Output of a DFT surrogate for real and hypothetical materials.

CuGeInSe4 (space group I-4, tetragonal), arsenic on the selenium site (As_Se)
functional: ML-HSE06
remark: further charges may be stable
ε(1-/0) − Ev: 0.85 eV

C19H16CrO3Si (space group P-1), (001) surface
functional: ML-r²SCAN+rVV10
γ_surf: 0.08 J/m2